Estimates, from a fitted model

Room-temperature ML-estimated formation enthalpy of CaH2Br2O7: -0.81 eV/atom